Estimated by a model fitted to DFT

Y2O3 (Ia-3), vanadium migration by the interstitial mechanism, bixbyite, charge +3; estimated r2SCAN; migration barrier 1.69 eV
CdTe, vacancy-assisted diffusion of substitutional W on Cd sites, charge state -1; estimated HSE06; migration barrier 1.72 eV
3C-SiC, vacancy-assisted diffusion of substitutional N on Si sites, charge state +1; surrogate r2SCAN; migration barrier 6.7 eV
rhombohedral LiTaO$_{3}$, interstitial Ge diffusion, charge state +4; surrogate r2SCAN; migration barrier 2.27 eV